Surrogate-model predictions

Task: estimate the estimated HSE06 result for the (Zr_{Al} + Sn_{Al}) complex in α-aluminium oxide (remark: shallow levels aren't counted).
Answer: trap level Et − Ev (0/+2) 4.81 eV